# ML-estimated Debye temperature of SnBi2: 144 K